ML-DFT-r2SCAN gives tetragonal Sc2ZnGe2 [P4/mbm] a reflectance (450 nm) of 50.4 %.
ML-DFT-r2SCAN gives Y4Pt3Zn [Pmm2] a reflectance (450 nm) of 43.8 %.
ML-DFT-r2SCAN gives monoclinic Ti6ZnAl [Cm] a reflectance (450 nm) of 53.5 %.
ML-r2SCAN+rVV10 predicts that orthorhombic Na3Mn2O [Cmcm] has a reflectance (450 nm) of 38.2 %.